Estimated by a model fitted to DFT

| Compound | Space group | System | Functional | Remark | Result |
|---|---|---|---|---|---|
| SiGe, ordered as zinc blende (the real alloy is random) | - | single Ba atom replacing Si in the first coordination shell of Sr on the Ge sublattice | ML-predicted HSE06 | - | energy released by the reaction Ba_Si(0) + Sr_Ge(-1) → Ba_Si–Sr_Ge(-1) 1.5 eV |
| monoclinic HfO2 | - | Re replacing a Hf atom next to a Sr_Hf substitution | surrogate HSE06 | - | complex binding energy for total charge +1 1.67 eV |
| rutile TiO2 | P42/mnm | first-neighbour pair formed by Zr substituting for Ti and Be occupying one Ti site | estimated HSE06 | shallow levels aren't counted | (+1/0) level measured from the valence band maximum 0.38 eV |
| monoclinic ZrO2 | - | Cd on the Zr site next to a Fe interstitial | ML-estimated HSE06 | shallow levels aren't counted | location of ε(+3/+2) above the valence band edge 0.37 eV |
| zinc-blende ZnS | - | Zn-site Si with an adjacent Zn vacancy with charge 0 | ML-estimated HSE06 | - | activation energy for migration 2.17 eV |
| zinc-blende GaSb | F-43m | Ti_Ga substitutional defect next to one Mg atom in place of a host Ga atom | surrogate HSE06 | - | binding energy in the neutral charge state 1 eV |
| hexagonal BN | - | complex of C on the B site and Na replacing a B atom | ML-predicted HSE06 | - | complex binding energy with E_F at mid-gap 2.85 eV |
| ZnTe | F-43m | W on the Zn site next to a Te atom at an interstitial site | ML-predicted HSE06 | - | stabilization energy of the pair in W_Zn(0) + Te_i(0) → W_Zn–Te_i(0) 0.66 eV |
| zinc-blende CdTe | - | Nb on Cd's site next to Zn on Cd's site | surrogate HSE06 | - | complex binding energy for total charge +1 0.06 eV |
| HfZrO4 | Pc | substitutional Cu on the Zr site and C on the O sublattice side by side, an ordered alloy | ML-estimated HSE06 | shallow levels aren't counted | location of ε(+3/+2) above the valence band edge 2.47 eV |
| cubic Y2O3 | - | nearest-neighbor pair of a N atom at an interstitial site and Ta on the Y site | ML-predicted HSE06 | - | charge-conserving binding energy for Ta_Y(+2) + N_i(+1) → Ta_Y–N_i(+3) -0.04 eV |
| wurtzite AlN | P63mc | Be_Al-Sn_Al pair | surrogate HSE06 | shallow levels aren't counted | 0/-2 level below the conduction band minimum 0.64 eV |
| silicon | - | Be_i-C_i complex | estimated HSE06 | - | binding energy (positive if they attract) (Be_i(+1) + C_i(0) → Be_i–C_i(+1)) 2.2 eV |
| 4H-SiC | - | nearest-neighbor pair of Re in place of one C atom and Ga replacing a Si atom | ML-predicted HSE06 | shallow levels aren't counted | transition level below conduction band (+1/0) 1.09 eV |
| GaP | F-43m | +1 state of S in interstitial configuration, zinc-blende | ML-predicted r2SCAN | - | activation energy for migration 1.02 eV |
| beta-Ga2O3 | C2/m | Ba on Ga's site next to Ca on Ga's site | ML-predicted HSE06 | shallow levels aren't counted | energy of the -1/-2 transition above the valence band top 1.79 eV |